However they are worded, all statements below give machine-learned estimates of the named method's results, not calculations or measurements. Some random noise has been added.

With surrogate HSE06, the incremental binding energy (separate cluster and interstitial minus the combined complex, all neutral) for the Hf interstitial trapped by a vacancy decorated with two Bi on adjacent substitutional sites in Ge (Fd-3m) is 2.05 eV.
The value we adopt for the surrogate HSE06 complex binding energy (sum of the two neutral formation energies minus that of the neutral pair) of Fe occupying one Cd site directly beside Cr at an interstitial site in zinc-blende CdTe is 3.0 eV.
Turning to the nearest-neighbour pair of one W atom in place of a host Sn atom and the Sn monovacancy in litharge-type SnO, the surrogate HSE06 pair stabilization energy (energy saved by combining two neutral defects into a neutral complex) amounts to 1.40 eV.
The entry for the interface between Nb(110) and HfO2(210) (polar orthorhombic hafnia structure) containing a sheet density of 6.1e14 B atoms per cm² (remark: not checked against measurements) records the surrogate r2SCAN relaxed work of separation (cost per unit area of detaching the film, with the impurity on the more favourable face) as 1.6 J/m².
The predicted neutral-state binding energy for one As atom in place of a host Se atom directly beside an adsorbed Ru atom in monolayer MoSe2, using surrogate HSE06, is 1.7 eV.
The surrogate r2SCAN+rVV10 functional places the relaxed separation work for Ti5Si3(10-10) (Mn5Si3 structure) coated with Ta(110), with 13.2 H atoms per square nanometre at the boundary (remark: this method has passed no lab check, and failed one on pairs that react) at about 3.2 J/m2.
Here the relaxed separation energy per unit area for an interface holding S at a coverage of 1/4 ML between Pd(001) and lithiophosphate-type Li3PO4(010) (remark: this method failed a lab check: a work of adhesion's change between two substrates) is given by surrogate r2SCAN+rVV10 as 0.36 J/m2.
Using surrogate r2SCAN, we find that the relaxed work of adhesion for a film of Bi(0001) on MnP-type NiSi(210) with 6.4 atoms of F per square nanometre at the interface (remark: not checked against measurements) is 0.1 J/m2.
The surrogate HSE06 neutral binding energy (referenced to the two isolated neutral defects, positive if pairing is favoured) for the 1NN complex of a single Ta interstitial with one B atom in an interstitial position in BAs is about 1.1 eV.
Note on the Ni(001)/Ga2O3(010) (β-gallia structure) boundary decorated with an amount of C equivalent to 3/4 ML (remark: not checked against measurements): relaxed work of adhesion with surrogate r2SCAN is 1.0 J/m².
The surrogate r2SCAN+rVV10 number for the relaxed adhesion energy (work per area to split the interface, minimized over which surface keeps the impurity) of Sr-ended cubic perovskite-type SrVO3(001) covered first with N at 12.3 atoms per nm² and then with Ga(010) (remark: this method has passed no lab check, and failed one on pairs that react) is 0.2 J/m2.
For Ge (Fd-3m) containing a single P atom replacing Ge and one Ni atom in place of a host Ge atom as nearest neighbours, the defect-pair binding energy (all species neutral, positive for attraction) expected from surrogate HSE06 is 1.6 eV.
Density functional theory with surrogate r2SCAN puts the best-site segregation energy (interface minus semiconductor interior) for the ScRu/Si(001) heterointerface hosting the S_i defect (remark: an idealized interface) at -3.0 eV.
